N6Ba5Zn [C2/m] by ML-r²SCAN → width of hyperbolic range 0.251 eV
Er3IrPtAl2Sn2 [Amm2, orthorhombic] by ML-r²SCAN → width of hyperbolic range 0.000 eV
Ca4Mg6Al2Cu3Au [Cm] by ML-r²SCAN → width of hyperbolic range 0.000 eV
La4SbAs2P [P2/m, monoclinic] by ML-r2SCAN+rVV10 → width of hyperbolic range 0.000 eV
Y2ScGe2 [P4/mbm, tetragonal] by ML-r²SCAN → width of hyperbolic range 0.000 eV
Sn4Mn3Co [Pmmm] by ML-r²SCAN → width of hyperbolic range 0.000 eV
Ra2Pt2ZnCu3 [Cm] by ML-r²SCAN → width of hyperbolic range 0.000 eV
Sr2Cu4PdSb3 [P-4m2, tetragonal] by ML-r²SCAN → width of hyperbolic range 0.001 eV
Sc3Pt9Sn2 [Immm] by ML-r²SCAN → width of hyperbolic range 0.000 eV
ZrTiBi2As2 [P4mm, tetragonal] by ML-r²SCAN → width of hyperbolic range 0.000 eV
Pt3Bi2Sb2 [C2/m, monoclinic] by ML-r²SCAN → width of hyperbolic range 0.000 eV
Hf2SeTi5 [Pbam, orthorhombic] by ML-r²SCAN → width of hyperbolic range 0.000 eV
Sc9Ni5Al8 [Immm, orthorhombic] by ML-r²SCAN → width of hyperbolic range 0.000 eV
Y8Bi3SmTe4 [I4/mmm, tetragonal] by ML-r2SCAN+rVV10 → width of hyperbolic range 0.000 eV
BaPdZn2In [Imm2, orthorhombic] by ML-r²SCAN → width of hyperbolic range 0.000 eV
Ga3Sn4 [R-3m, rhombohedral] by ML-r²SCAN → width of hyperbolic range 0.000 eV
BaY2Ga2Sn2 [Immm, orthorhombic] by ML-r²SCAN → width of hyperbolic range 0.000 eV
SrMg4Zn [Pmma] by ML-r²SCAN → width of hyperbolic range 0.000 eV
ZrTi8Al3Pd36 [P3m1, trigonal] by ML-r²SCAN → width of hyperbolic range 0.000 eV
La2Rh5Sn4 [Fmmm, orthorhombic] by ML-r²SCAN → width of hyperbolic range 0.000 eV
LaAlGe2 [P42mc, tetragonal] by ML-r²SCAN → width of hyperbolic range 0.019 eV
DyMnSb [P4/nmm, tetragonal] by ML-r2SCAN+rVV10 → width of hyperbolic range 0.000 eV
Li2MnGa [P-62m, hexagonal] by ML-r²SCAN → width of hyperbolic range 0.000 eV
Sc4Ru2PdAu [R-3m, rhombohedral] by ML-r²SCAN → width of hyperbolic range 0.000 eV